Learned estimates of DFT results for real and hypothetical materials

Calculations on a zirconium disilicide contact on gallium nitride (10-10) with ML-r2SCAN meta-GGA yield a specific interface energy γ_i of 0.76 J/m2.
Calculations on ScPt3 on ZnSe(110) with ML-r2SCAN meta-GGA yield a specific interface energy γ_i of 0.75 J/m2.
With ML-r2SCAN meta-GGA, we obtain for an AuZn contact on germanium(111) a specific interface energy γ_i of 0.59 J/m2.
Calculations on NbAl3 on diamond(001) with ML-r2SCAN meta-GGA yield a specific interface energy γ_i of 4.08 J/m2.
With ML-r2SCAN meta-GGA, we obtain for a gadolinium disilicide contact on α-Ga2O3(0001) a specific interface energy γ_i of -3.58 J/m2.
Calculations on TiPdGe on AlAs(001) with ML-r2SCAN meta-GGA yield a specific interface energy γ_i of 0.88 J/m2.
Calculations on a purple plague contact on silicon(001), with Ge segregation with ML-r2SCAN meta-GGA yield a specific interface energy γ_i of 1.07 J/m2.
Calculations on RhIn on InAs(001) with ML-r2SCAN meta-GGA yield a specific interface energy γ_i of 0.80 J/m2.
Calculations on TiH2 on F-terminated diamond(001) with ML-r2SCAN meta-GGA yield a specific interface energy γ_i of -2.81 J/m2.
Calculations on an erbium monosilicide contact on InAlAs2(001) with ML-r2SCAN meta-GGA yield a specific interface energy γ_i of -0.24 J/m2.
With ML-r2SCAN meta-GGA, we obtain for a Ti2Ga contact on AlGaAs2(001) a specific interface energy γ_i of 0.44 J/m2.
Calculations on YB2 on BAs(110) with ML-r2SCAN meta-GGA yield a specific interface energy γ_i of 0.96 J/m2.